In Ta2Rh (I4/mmm), ML-estimated temperature of fusion is 1847 K.